# Neural-network predictions for materials that may not exist (not simulated directly)

When MgRhPtSn (F-43m, No. 216) is calculated with ML-r²SCAN, the formation energy is -0.64 eV/atom. When K2CaFe16As14 (Pmmn, No. 59) is calculated with ML-PBEsol, the formation energy is -0.29 eV/atom. When a film of Au (111) on orthorhombic BaTiO3 (100) is calculated with ML-r2SCAN+rVV10 with HSE06 band edges (remark: this method failed a lab check), the electron barrier is 0.59 eV. We ran ML-r2SCAN and HSE06 on SrN (strontium mononitride) (C2/m, No. 12) and found that its electronic permittivity is 6.19.